ML estimates for real and hypothetical materials:

Compound & Space group & Case & Functional & Phonon frequency below which 50% of the heat is carried [cm^-1] \\
\hline
Sb7AsO20 & Pm & at 300 K & ML-r2SCAN meta-GGA & 72.7 \\
Li2CaP2 & I4/mmm & at 300 K & ML-r2SCAN+rVV10 & 94 \\
C26H16F8P2 & P-1 & at 300 K & ML-r2SCAN+rVV10 & 44.2 \\
MnRuP4 & P2/m & at 300 K & ML-r2SCAN meta-GGA & 142 \\
CaFe8In4V2O24 & P-3m1 & at 300 K & ML-r2SCAN meta-GGA & 57.8 \\
Te3CdS4 & P-43m & at 300 K & ML-r2SCAN meta-GGA & 28.9 \\
AgInSc2Se4 & P-6m2 & at 300 K & ML-r2SCAN meta-GGA & 71.1 \\
Ag2GaBSe4 & I-4 & at 300 K & ML-r2SCAN meta-GGA & 37.3 \\
Sr6Ti4Sb2S2O9 & P-1 & at 300 K & ML-r2SCAN+rVV10 & 52.6 \\
lanthanum orthotellurate & P321 & at 300 K & ML-r2SCAN meta-GGA & 44.3 \\
SrPd2PbO5 & Pm & at 300 K & ML-r2SCAN meta-GGA & 52.6 \\
Cu2Ni2O5 & C2/m & at 300 K & ML-r2SCAN+U+rVV10 & 71.0 \\
NaCo5S8 & F-43m & at 300 K & ML-r2SCAN meta-GGA & 61.8 \\
Cs10Bi8Cu4S19 & R3m & at 300 K & ML-r2SCAN+rVV10 & 21.6 \\
Rb2PtF6 & P-3m1 & at 300 K & ML-r2SCAN meta-GGA & 41.3 \\
Sr3Li3GaN4 & Ia-3 & at 300 K & ML-r2SCAN meta-GGA & 49.6 \\
Na2Mg3Cl8 & R-3m & at 300 K & ML-r2SCAN meta-GGA & 51.5 \\
PtCu2Cl8 & P-1 & at 300 K & ML-r2SCAN+rVV10 & 32.0 \\
NiHfO3 & R3c & at 300 K & ML-r2SCAN meta-GGA & 60.7 \\
SrZnSi2O6 & C2/c & at 300 K & ML-r2SCAN meta-GGA & 73.6 \\
K2Ti(ClO3)6 & R-3 & at 300 K & ML-r2SCAN meta-GGA & 40.1 \\
LiCrF4 & I41/a & at 300 K & ML-r2SCAN meta-GGA & 69.5 \\
MnAs2O6 & P-31m & at 300 K & ML-r2SCAN+U & 104 \\
Mg4VO5 & I4/m & at 300 K & ML-r2SCAN+U & 128 \\